# Properties predicted by machine learning for materials that may not exist (not simulated directly)

Within ML-DFT-HSE06, Ga on Mg's site in Ba4Mg6MnGa2N10 [C2/m] (remark: further charges may be stable) is found to have an E(1−/0) - E_VBM of 1.94 eV. Ho5AlB2Rh3W2 [Pmm2] was studied in ML-DFT-r2SCAN, where its ΔH_f equals -0.57 eV per atom. Cs2PdBr6 [P-6] was studied in ML-r2SCAN+rVV10, where its electron effective mass equals 1.15 m_e. Bi3ScO6 [I222] was studied in ML-DFT-r2SCAN, where its ΔH_f equals -1.86 eV per atom. Gd3Y3V8B2O32 [P2_1] was studied in ML-DFT-r2SCAN, where its electronic part of the relative permittivity (ε_el) equals 3.78. Ta2O5-SiO2-Y2O3-Sc2O3 glass (30 mol% Ta2O5, 13.1 mol% Y2O3 and 10.8 mol% Sc2O3, balance SiO2) was studied in an ML model of a learned potential, where its mass density (ρ) equals 5.18 g/cm³. Within ML-r2SCAN+rVV10, Se51Te39Ge10 glass (remark: a learned potential made the glass) is found to have an elastic modulus of 16.2 GPa. the junction between In0.1875Al0.625Ga0.1875Sb and AlAs0.3125P0.0625Sb0.625, strained to GaSb (001) was studied in ML-HSE06+SOC (remark: this method failed a lab check), where its VBO (In0.1875Al0.625Ga0.1875Sb − AlAs0.3125P0.0625Sb0.625) equals 0.35 eV. Within ML-DFT-r2SCAN, a neutral Pd vacancy in Ca8MgPd2 [C2/m] (Pd-rich) is found to have an E_f of 1.88 eV. Within ML-r2SCAN+rVV10 with HSE06 band edges, the hexagonal BN (0001)/CaCd2P2 (10-11) heterojunction is found to have a VBO (BN − CaCd2P2) of -3.00 eV. Within ML-r2SCAN+rVV10 with HSE06 band edges, P63/mmc Ti(0001) on Pca21 ZrO2(100) (remark: this method failed a lab check) is found to have an n-type SBH of 0.91 eV. Within ML-DFT-r2SCAN, the Li2MnCrO4(101) surface [P2_1/m] is found to have a γ_surf of 1.01 J m⁻². Te59Ga21Zr11As9 glass was studied in ML-r2SCAN with HSE06's shift (remark: a learned potential made the glass; this method failed a lab check), where its predicted optical gap E_opt from Tauc extrapolation equals 0.91 eV. Within ML-DFT-r2SCAN, amorphous Al59Se41 oxynitride with 24% N (remark: a learned potential made the glass) is found to have a predicted energy gap including band tails of 2.66 eV. the FeCoNi2Pt10(010) surface [Cmm2] was studied in ML-DFT-r2SCAN, where its γ_surf equals 1.89 J m⁻². Within ML-DFT-PBEsol, the MgTa2Pd2(101) surface [I4/mmm] is found to have a γ_surf of 2.08 J m⁻².